{"formula": "LaMg3Mn4", "sg": "P4/mmm, no. 123", "xc": "ML-DFT-r2SCAN", "colour CIELAB (L*)": 81.7}
{"formula": "ScYAl", "sg": "P6_3/mmc, no. 194", "xc": "ML-DFT-r2SCAN", "colour CIELAB (L*)": 74.3}
{"formula": "La9Co2In3", "sg": "Cm, no. 8", "xc": "ML-DFT-r2SCAN", "colour CIELAB (L*)": 79.3}
{"formula": "YCaMn2", "sg": "Amm2, no. 38", "xc": "ML-DFT-r2SCAN", "colour CIELAB (L*)": 75.9}
{"formula": "Zr4Sn3Sb5", "sg": "P-4m2, no. 115", "xc": "ML-DFT-r2SCAN", "colour CIELAB (L*)": 76.9}
{"formula": "Tl5Zn2In5Ag3", "sg": "Pm", "xc": "ML-DFT-r2SCAN", "colour CIELAB (L*)": 92.1}
{"formula": "Ru2Be2Al", "sg": "P4/mbm, no. 127", "xc": "ML-DFT-r2SCAN", "colour CIELAB (L*)": 75.3}
{"formula": "LiSc6Al4GaIr10", "sg": "P4/mmm, no. 123", "xc": "ML-DFT-r2SCAN", "colour CIELAB (L*)": 77.0}
{"formula": "Ti3ScMo8", "sg": "Immm, no. 71", "xc": "ML-DFT-r2SCAN", "colour CIELAB (L*)": 82.2}
{"formula": "ZrTa15Al2Zn2C9", "sg": "I4/mmm, no. 139", "xc": "ML-DFT-r2SCAN", "colour CIELAB (L*)": 77.2}
{"formula": "La6Pt5", "sg": "Immm, no. 71", "xc": "ML-DFT-r2SCAN", "colour CIELAB (L*)": 76.2}
{"formula": "Mg5Pt6In", "sg": "Immm, no. 71", "xc": "ML-DFT-r2SCAN", "colour CIELAB (L*)": 81.3}
{"formula": "Ta5In", "sg": "Cmmm", "xc": "ML-DFT-r2SCAN", "colour CIELAB (L*)": 78.8}
{"formula": "Ta4Rh5Ir", "sg": "P-1", "xc": "ML-DFT-r2SCAN", "colour CIELAB (L*)": 80.0}
{"formula": "Mo3RhGaN", "sg": "P2_13, no. 198", "xc": "ML-DFT-r2SCAN", "colour CIELAB (L*)": 82.5}
{"formula": "Ce2Ni12P7", "sg": "P-6, no. 174", "xc": "ML-r2SCAN+rVV10", "colour CIELAB (L*)": 74.2}
{"formula": "Fe2Te", "sg": "P-3m1, no. 164", "xc": "ML-DFT-r2SCAN", "colour CIELAB (L*)": 73.4}
{"formula": "Zn8In8Ni7Sn9Ru7", "sg": "C2, no. 5", "xc": "ML-DFT-r2SCAN", "colour CIELAB (L*)": 76.2}
{"formula": "Cs2Al3ZnCr8", "sg": "I4/mmm, no. 139", "xc": "ML-DFT-r2SCAN", "colour CIELAB (L*)": 72.9}
{"formula": "AlSi", "sg": "P4/nmm, no. 129", "xc": "ML-DFT-r2SCAN", "colour CIELAB (L*)": 80.3}
{"formula": "Hf4Zr3Sc2P4", "sg": "Cm, no. 8", "xc": "ML-DFT-r2SCAN", "colour CIELAB (L*)": 76.2}
{"formula": "LaAu3", "sg": "P6_3/mmc, no. 194", "xc": "ML-DFT-r2SCAN", "colour CIELAB (L*)": 77.8}
{"formula": "Sr2Cu4AsSb3", "sg": "P-4m2, no. 115", "xc": "ML-DFT-r2SCAN", "colour CIELAB (L*)": 66.4}
{"formula": "Sc4Ru3Ga", "sg": "P4/mmm, no. 123", "xc": "ML-DFT-r2SCAN", "colour CIELAB (L*)": 73.4}
{"formula": "NaPr12Th2Si4Se2S9", "sg": "C2, no. 5", "xc": "ML-DFT-r2SCAN", "colour CIELAB (L*)": 61.2}
{"formula": "MnAl2BIr6W", "sg": "F-43m, no. 216", "xc": "ML-DFT-r2SCAN", "colour CIELAB (L*)": 76.9}
{"formula": "Hf5Mo2", "sg": "I4/mmm, no. 139", "xc": "ML-DFT-r2SCAN", "colour CIELAB (L*)": 74.7}
{"formula": "Y2Au4Zn3Zr", "sg": "P-4m2", "xc": "ML-DFT-r2SCAN", "colour CIELAB (L*)": 80.1}
{"formula": "YSc3CrGaAg4", "sg": "Fmm2, no. 42", "xc": "ML-DFT-r2SCAN", "colour CIELAB (L*)": 75.8}
{"formula": "Li4PdPt2Zn", "sg": "R-3m, no. 166", "xc": "ML-DFT-r2SCAN", "colour CIELAB (L*)": 83.1}
{"formula": "Ca6Hf4In20Pt3Rh4", "sg": "Amm2, no. 38", "xc": "ML-DFT-r2SCAN", "colour CIELAB (L*)": 79.7}
{"formula": "Hf2Ti2Si2MoH", "sg": "Pmm2, no. 25", "xc": "ML-DFT-r2SCAN", "colour CIELAB (L*)": 76.8}